- largely disordered NbPt on amorphous SiO2: ML-r2SCAN (remark: a learned potential made the glass; this method failed a lab check) gate electrode EWF 4.29 eV
- Ta3Zn/a-HfO2 interface: ML-r2SCAN (remark: a learned potential made the glass; this method failed a lab check) gate electrode EWF 3.77 eV
- largely disordered Pt3Sr/a-HfSiO4 interface, with 4.5 interfacial O atoms per nm²: ML-r2SCAN (remark: a learned potential made the glass; this method failed a lab check) gate electrode EWF 4.91 eV
- Sr3Nb/a-Al2O3 interface: ML-r2SCAN (remark: a learned potential made the glass; this method failed a lab check) gate electrode EWF 3.28 eV
- Pb3Tc/a-SiO2 interface: ML-r2SCAN (remark: a learned potential made the glass; this method failed a lab check) gate electrode EWF 3.91 eV
- crystalline MoMnN2/a-ZrO2 interface, with 2 interfacial O atoms per nm²: ML-r2SCAN (remark: a learned potential made the glass; this method failed a lab check) gate electrode EWF 4.35 eV
- crystalline HfN on amorphous HfO2: ML-r2SCAN (remark: a learned potential made the glass; this method failed a lab check) gate electrode EWF 3.55 eV
- crystalline Cd3NiC4/a-Al2O3 interface, with 4.5 interfacial O atoms per nm²: ML-r2SCAN (remark: a learned potential made the glass; this method failed a lab check) gate electrode EWF 4.65 eV
- NbRu on amorphous Al2O3 with 7 O/nm² between them: ML-r2SCAN (remark: a learned potential made the glass; this method failed a lab check) gate electrode EWF 4.72 eV
- Bi3Nb/a-HfO2 interface: ML-r2SCAN (remark: a learned potential made the glass; this method failed a lab check) gate electrode EWF 4.35 eV
- Ni3Mo/a-Al2O3 interface: ML-r2SCAN (remark: a learned potential made the glass; this method failed a lab check) gate electrode EWF 4.40 eV
- Tc3Ir/a-SiO2 interface: ML-r2SCAN (remark: a learned potential made the glass; this method failed a lab check) gate electrode EWF 4.33 eV